Task: estimate the ML-r2SCAN with hybrid band edges result for an a-Ta0.8Si0.2O1.46N0.63/Si gate stack (remark: a learned potential made the glass; this method failed a lab check).
Answer: electron barrier 0.34 eV

Q: What does ML-r2SCAN with hybrid band edges give for an a-Si0.7Tm0.3O1.85/GaN gate stack (remark: a learned potential made the glass; this method failed a lab check; 4f levels left out)?
A: The electron barrier is 3.31 eV.

Task: estimate the ML-r2SCAN with hybrid band edges result for amorphous AlGaO3 on SiGe (remark: a learned potential made the glass; this method failed a lab check).
Answer: electron barrier 0.64 eV

Task: estimate the ML-r2SCAN with hybrid band edges result for an a-Si0.6Nb0.4O2.2/SiGe3 gate stack (remark: a learned potential made the glass; this method failed a lab check).
Answer: electron barrier 1.42 eV

Q: What does ML-r2SCAN with hybrid band edges give for an a-Si0.9Ca0.1O1.9/4H-SiC gate stack (remark: a learned potential made the glass; this method failed a lab check)?
A: The electron barrier is 2.85 eV.

Q: What does ML-r2SCAN with hybrid band edges give for an a-Mg0.9Ti0.1O1.1/4H-SiC gate stack (remark: a learned potential made the glass; this method failed a lab check)?
A: The electron barrier is 0.14 eV.

Q: What does ML-r2SCAN with hybrid band edges give for amorphous B0.6Ga0.4O1.5 on InGaAs2 (remark: a learned potential made the glass; this method failed a lab check)?
A: The electron barrier is 2.80 eV.

Q: What does ML-r2SCAN with hybrid band edges give for amorphous Ca0.9Ho0.1O1.05 on GaN (remark: a learned potential made the glass; this method failed a lab check; 4f levels left out)?
A: The electron barrier is 1.02 eV.

Task: estimate the ML-r2SCAN with hybrid band edges result for an a-Zn0.9Sc0.1O1.05/GaN gate stack (remark: a learned potential made the glass; this method failed a lab check).
Answer: electron barrier -0.50 eV

Task: estimate the ML-r2SCAN with hybrid band edges result for an a-P0.8Ge0.2S2.4/GaN gate stack (remark: a learned potential made the glass; this method failed a lab check).
Answer: electron barrier 2.13 eV

Q: What does ML-r2SCAN with hybrid band edges give for an a-Al0.9Pr0.1O1.5/4H-SiC gate stack (remark: a learned potential made the glass; this method failed a lab check; 4f levels left out)?
A: The electron barrier is 1.02 eV.

Q: What does ML-r2SCAN with hybrid band edges give for amorphous Ta0.6Zr0.4O2.3 on Si (remark: a learned potential made the glass; this method failed a lab check)?
A: The electron barrier is 0.78 eV.

Task: estimate the ML-r2SCAN with hybrid band edges result for an a-B0.7Ca0.3O1.35/1L-MoS2 gate stack (remark: a learned potential made the glass; this method failed a lab check).
Answer: electron barrier 3.46 eV

Q: What does ML-r2SCAN with hybrid band edges give for amorphous Sn0.9Ge0.1O2 on InGaAs2 (remark: a learned potential made the glass; this method failed a lab check)?
A: The electron barrier is -0.37 eV.

Task: estimate the ML-r2SCAN with hybrid band edges result for an a-Ti0.7Sm0.3O1.85/GaAs gate stack (remark: a learned potential made the glass; this method failed a lab check; 4f levels left out).
Answer: electron barrier 0.97 eV

Task: estimate the ML-r2SCAN with hybrid band edges result for an a-Ge0.9Hf0.1O2/Ge gate stack (remark: a learned potential made the glass; this method failed a lab check).
Answer: electron barrier 1.55 eV